Estimated by a model fitted to DFT

| formula | space group | system | method | remark | transition level above valence band (+2/+1) [eV] |
|---|---|---|---|---|---|
| 3C-silicon carbide | F-43m | Be–Mn defect pair (Be_{Si}–Mn_{i}) | ML-estimated DFT-HSE06 | shallow levels aren't counted | 0.07 |